# Predictions of a model fitted to DFT for known or invented materials (not first-principles results)

crystal & symmetry & method & polaronic binding energy of a hole [meV] \\
\hline
CaBeSi$_{2}$P$_{4}$ & I$\bar{4}$, #82 & ML-DFT-r2SCAN & 20 \\
K$_{3}$Sc$_{2}$AlP$_{6}$ & R$\bar{3}$, #148 & ML-r2SCAN+rVV10 and r2SCAN & 38 \\
Ga$_{2}$CO & P$\bar{4}$m2, #115 & ML-DFT-r2SCAN & 73 \\
Sr$_{2}$ZnSbAs & Cmc2$_{1}$, #36 & ML-r2SCAN+rVV10 and r2SCAN & 14 \\
Mg$_{2}$Zr$_{2}$TeP$_{4}$N$_{10}$ & Fmm2, #42 & ML-DFT-r2SCAN & 124 \\
BaAg2SnSe2O2 & C2 & ML-r2SCAN+rVV10 and r2SCAN & 48 \\
Sr$_{2}$TeS$_{4}$ & I4/m, #87 & ML-r2SCAN+rVV10 and r2SCAN & 64 \\
Ba$_{4}$SbAsO & I4mm, #107 & ML-r2SCAN+rVV10 and r2SCAN & 32 \\